Properties predicted by machine learning for real and hypothetical materials (not simulated directly)

We ran ML-r2SCAN+rVV10 on S0.47As0.32In0.21 glass (remark: a learned potential made the glass) and found that its formation energy is -0.31 eV/atom.
When amorphous Hf94Ta6 oxynitride with 50% N is calculated with ML-r2SCAN+rVV10 (remark: a learned potential made the glass), the formation energy is -2.65 eV/atom.
We ran ML-r2SCAN+rVV10 on BiAlBOx glass (Bi:Al:B = 59:36:5) (remark: a learned potential made the glass) and found that its formation energy is -2.03 eV/atom.
When Sb0.86Se0.09Ta0.05 glass is calculated with ML-r2SCAN+rVV10 (remark: a learned potential made the glass), the formation energy is 0.06 eV/atom.
When amorphous Al64La20Hf16 oxide is calculated with ML-r2SCAN+rVV10 (remark: a learned potential made the glass), the formation energy is -3.45 eV/atom.
When Mg0.47Sn0.2Zn0.18In0.15O1.28 glass is calculated with ML-r2SCAN+rVV10 (remark: a learned potential made the glass), the formation energy is -2.19 eV/atom.
We ran ML-r2SCAN+rVV10 on Si0.82N0.1Co0.08 glass (mass density 2.511 g cm⁻³) (remark: a learned potential made the glass) and found that its formation energy is 0.03 eV/atom.
When amorphous Pb41Al38Hf21 oxide is calculated with ML-r2SCAN+rVV10 (remark: a learned potential made the glass), the formation energy is -2.66 eV/atom.
We ran ML-r2SCAN+rVV10 on Si0.59K0.25B0.16O1.54 glass (remark: a learned potential made the glass) and found that its formation energy is -2.79 eV/atom.
We ran ML-r2SCAN+rVV10 on Te0.42Sb0.38S0.2 glass (remark: a learned potential made the glass) and found that its formation energy is -0.07 eV/atom.
When amorphous Zn51Y41Ca8 oxide is calculated with ML-r2SCAN+rVV10 (remark: a learned potential made the glass), the formation energy is -2.70 eV/atom.
When H0.46C0.34Ba0.2 glass (mass density 1.573 g cm⁻³) is calculated with ML-r2SCAN+rVV10 (remark: a learned potential made the glass), the formation energy is -0.58 eV/atom.
We ran ML-r2SCAN+rVV10 on Al0.67Ni0.15N0.09H0.09 glass (mass density 2.891 g cm⁻³) (remark: a learned potential made the glass) and found that its formation energy is -0.08 eV/atom.
When amorphous Ag11Ge7Te82 is calculated with ML-r2SCAN+rVV10 (remark: a learned potential made the glass), the formation energy is 0.10 eV/atom.
When glassy Ni0.71B0.16Nb0.13 is calculated with ML-DFT (r2SCAN) (remark: a learned potential made the glass), the formation energy is -0.13 eV/atom.
When Ge0.5S0.45Te0.05 glass is calculated with ML-r2SCAN+rVV10 (remark: a learned potential made the glass), the formation energy is -0.14 eV/atom.
We ran ML-r2SCAN+rVV10 on Sn0.57Ga0.27Al0.1In0.06O1.78 glass (remark: a learned potential made the glass) and found that its formation energy is -1.93 eV/atom.
We ran ML-r2SCAN+rVV10 on Hf0.66Nb0.34O2.17 glass (remark: a learned potential made the glass) and found that its formation energy is -3.41 eV/atom.
When W0.77In0.13Ga0.1Ox glass is calculated with ML-r2SCAN+rVV10 (remark: a learned potential made the glass), the formation energy is -2.18 eV/atom.
We ran ML-r2SCAN+rVV10 on Zn0.83In0.09Si0.08Ox glass (remark: a learned potential made the glass) and found that its formation energy is -1.73 eV/atom.
We ran ML-r2SCAN+rVV10 on hafnium lanthanum tellurium magnesium oxynitride glass (Hf0.41La0.26Te0.21Mg0.12O0.875N0.583) (remark: a learned potential made the glass) and found that its formation energy is -2.46 eV/atom.
We ran ML-r2SCAN+rVV10 on In0.63Te0.37 glass (remark: a learned potential made the glass) and found that its formation energy is -0.18 eV/atom.
We ran ML-r2SCAN+rVV10 on Si0.78Al0.12Zr0.1Ox glass (remark: a learned potential made the glass) and found that its formation energy is -3.04 eV/atom.
We ran ML-r2SCAN+rVV10 on amorphous Si63Ta19Zn18 oxynitride with 50% N (remark: a learned potential made the glass) and found that its formation energy is -1.85 eV/atom.